Estimates, from a fitted model

Columns: ML-estimated enthalpy of formation from the elements [eV/atom]; ML-estimated melting point [K]
H8SI2O4: -0.82 452
Rb3Er2Cl9: -2.51 1030
TiNi$_{2}$Si: -0.66 1796
RhGe$_{3}$: -0.25 1090
In$_{6}$Sn$_{2}$S$_{9}$Se$_{2}$: -0.64 1100
O$_{11}$P$_{3}$RuSe: -1.85 912
CuH6SeO7: -0.96 557
Te$_{3}$As: -0.02 603
Li2CdSeO5: -1.59 1138
Tm$_{3}$CrCl$_{3}$O$_{6}$: -2.97 1439
Sn$_{5}$Se$_{2}$Br$_{6}$: -0.70 638
Na4ZrO4: -2.43 1414
PbI3F17: -1.59 404
SnAu$_{3}$: -0.10 885
BiCoTeO$_{6}$: -1.28 1365
TmBr$_{3}$: -2.16 1174